Estimates, from a fitted model

For each compound: ML-estimated band gap [eV]; ML-estimated thermal conductivity λ [W/mK]; ML-estimated formation enthalpy [eV/at.]; ML-estimated Debye temperature [K]; ML-estimated modulus of rigidity [gigapascals]
SrCdSiSe₄, 2.91, 0.78, -1.1, 210, 18.8
GaAs₀.₇Bi₀.₃, 0.39, 6.2, -0.28, 270, 37.2
K₃NaSn₃O₈, 3.89, 3.17, -2.0, 410, 47.5
Co₁.₈₅Mn₀.₁₅SiO₄ (Pnma), 3.72, 3.31, -2.1, 540, 61
Sr1.724H2.447F0.08Cl0.92, 3.59, 2.24, -1.3, 340, 26.1
BaNa1.84Ag0.16SnS4 (I-42d), 2.87, 0.92, -1.3, 230, 15.8
TiMn₀.₁Ni₀.₉W₀.₀₂₈O₃, 2.32, 4.35, -2.5, 590, 84
ScIO₄, 4.15, 2.01, -1.9, 320, 30.6
Cr₀.₈₅Be₀.₁₅Br₃, 1.82, 1.04, -1.0, 160, 9.0
KH₂(ClO₃)₃, 7.97, 1.27, -0.50, 250, 8.4
AgSi₁₅, 0.75, 15.4, 0.00, 510, 51
Ga₀.₁In₁.₉Te₃, 1.05, 0.80, -0.45, 160, 12.3
CoC₂(ON)₂, 3.86, 4.25, -0.49, 350, 20.4
Eu₁.₆Pb₀.₄ZnGe₂S₆O, 2.35, 1.15, -1.3, 260, 23.2
Li₀.₃₅Na₀.₁₅SnHg₁.₇₅S₄, 1.98, 0.72, -0.48, 180, 15.3
Ag₇P₃Te₁₁, 0.68, 0.52, -0.04, 130, 9.5